{"formula": "La24Al7RhO48", "sg": "#1", "xc": "ML-HSE06 hybrid DFT", "predicted band gap [eV]": 2.8}
{"formula": "Er2Ge2S7", "sg": "P21/c", "xc": "ML-HSE06 hybrid DFT", "remark": "4f levels left out", "predicted band gap [eV]": 3.0}
{"formula": "Cs6Ba3BeCd2Sb6", "sg": "Pmc21", "xc": "ML-HSE06 hybrid DFT", "predicted band gap [eV]": 1.1}
{"formula": "Ba3Al2MoO8", "sg": "#164", "xc": "ML-HSE06 hybrid DFT", "predicted band gap [eV]": 1.5}
{"formula": "CdInSbSe", "sg": "#9", "xc": "an ML model of an optimally tuned hybrid with spin-orbit coupling", "predicted band gap [eV]": 0.6}
{"formula": "SrSc2InIrSe7", "sg": "#1", "xc": "ML-HSE06 hybrid DFT", "predicted band gap [eV]": 1.8}
{"formula": "CsErZnSe3", "sg": "#63", "xc": "ML-GW (G₀W₀@r2SCAN)", "remark": "4f levels left out", "predicted band gap [eV]": 3.9}
{"formula": "ZnPaBr6", "sg": "C2/m", "xc": "ML-HSE06 hybrid DFT", "predicted band gap [eV]": 3.0}
{"formula": "UV2O8", "sg": "#62", "xc": "ML-HSE06 hybrid DFT", "predicted band gap [eV]": 3.9}
{"formula": "K3SmF6", "sg": "P21/c", "xc": "ML-GW (G₀W₀@r2SCAN)", "remark": "4f levels left out", "predicted band gap [eV]": 11.0}
{"formula": "RbIr3As3", "sg": "#55", "xc": "ML-evGW0", "predicted band gap [eV]": 0.3}
{"formula": "Ra3CdTi4O12", "sg": "#229", "xc": "ML-HSE06 hybrid DFT", "predicted band gap [eV]": 3.3}
{"formula": "LiBa4BiTe3", "sg": "#194", "xc": "ML-HSE06 hybrid DFT", "predicted band gap [eV]": 1.4}
{"formula": "SrCu2F8", "sg": "I422", "xc": "ML-HSE06 hybrid DFT", "predicted band gap [eV]": 4.0}
{"formula": "H16C15S3N2O3", "sg": "Imm2", "xc": "ML-HSEsol", "predicted band gap [eV]": 3.1}
{"formula": "Sr3SeBr7", "sg": "#143", "xc": "ML-HSE06 hybrid DFT", "predicted band gap [eV]": 2.7}